cubic C(100)/cubic ZnTe(110), fit 2 was studied in ML-r2SCAN+rVV10 (remark: this method failed a lab check), where its ideal work of separation (W_sep) equals 1.65 J/m2.

Within ML-r2SCAN+rVV10, tetragonal NaMgAs(101)/cubic CdTe(111)B (remark: this method failed a lab check) is found to have an ideal work of separation (W_sep) of 0.84 J/m2.

rhombohedral IrF3(0001)/orthorhombic La3TaO7(001) was studied in ML-r2SCAN+rVV10 (remark: this method failed a lab check), where its ideal work of separation (W_sep) equals 2.59 J/m2.

trigonal Ta2C(10-10)/orthorhombic CaSO4(001) was studied in ML-r2SCAN+rVV10 (remark: this method failed a lab check), where its ideal work of separation (W_sep) equals 1.04 J/m2.